- HfS2 monolayer/PtTe: ML-r2SCAN+rVV10 with HSE06 band edges (remark: this method failed a lab check) electron barrier 0.28 eV